Learned estimates of DFT results for possibly hypothetical materials

Calculations on non-crystalline Sn17.6In11.3Si6.3O64.8 with ML-r2SCAN+rVV10 (remark: a learned potential made the glass) yield a formation energy of -1.97 eV/atom.
With ML-HSE, we obtain for interstitial O in InAlO3 in C2/m (remark: further charges may be stable) a transition level above valence band (+1/0) of 1.08 eV.